Output of a DFT surrogate for known or invented materials:

[ML-DFT-r2SCAN] VIr3N2 in P6/mmm: bulk modulus = 342 GPa
[ML-DFT-r2SCAN] HfNi3 in P63/mmc, hexagonal: resistivity at 300 K = 18.7 μΩ cm